Approximate values: calculated results with some random noise added.

Our approximate HSE estimate of the valence band offset (In0.25Ga0.75As less GaAs) for the In₀.₂₅Ga₀.₇₅As/GaAs(001) interface is 0.04 eV.
We report the approximate r²SCAN valence band offset (In0.5Al0.5P less In0.5Ga0.5P) for the In₀.₅Al₀.₅P/In₀.₅Ga₀.₅P(001) interface as about -0.16 eV.
Approximate r²SCAN valence band offset (Ge less Si) for the interface of Ge on Si(001): 0.77 eV.
Going by approximate r²SCAN, the valence band offset (Al0.25Ga0.75As less GaAs) for the Al₀.₂₅Ga₀.₇₅As/GaAs(001) interface should be 0.11 eV.
According to approximate r²SCAN, the valence band offset (Al0.25Ga0.75N less GaN) for the Al₀.₂₅Ga₀.₇₅N/GaN(0001) interface equals -0.14 eV.
In the approximate r²SCAN description of the interface of Si0.5Ge0.5 on Si(110) (remark: the alloy is an ordered stand-in), the valence band offset (Si0.5Ge0.5 less Si) is about 0.31 eV.
For reference, the approximate r²SCAN valence band offset (Ge less Si) for the Ge/Si(001) interface is about 0.82 eV.
For reference, the approximate HSE valence band offset (GaP less Si) for the GaP/Si(001) interface is about -0.76 eV.
For the valence band offset (GaAs less Ge) of the interface of GaAs on Ge(001), approximate r²SCAN yields -0.72 eV.
The approximate r²SCAN value of the valence band offset (In0.5Ga0.5As less InP) for the In₀.₅Ga₀.₅As/InP(001) interface is 0.3 eV.
For reference, the approximate r²SCAN valence band offset (GaP less Si) for the GaP/Si(001) interface is about -0.70 eV.
Approximate r²SCAN puts the valence band offset (In0.25Ga0.75As less GaAs) for the interface of In0.25Ga0.75As on GaAs(001) at about 0.13 eV.
With approximate r²SCAN, the valence band offset (Si0.5Ge0.5 less Si) for the interface of Si0.5Ge0.5 on Si(110) (remark: the alloy is an ordered stand-in) is 0.43 eV.
We consider the interface of Si0.5Ge0.5 on Ge(001) (remark: the alloy is an ordered stand-in), for which the approximate HSE valence band offset (Si0.5Ge0.5 less Ge) is about -0.10 eV.
At the approximate r²SCAN level, the valence band offset (In0.5Ga0.5As less InP) for the In₀.₅Ga₀.₅As/InP(001) interface is 0.4 eV.
Estimated valence band offset (AlAs less GaAs) for the AlAs/GaAs(001) interface (approximate HSE): -0.52 eV.
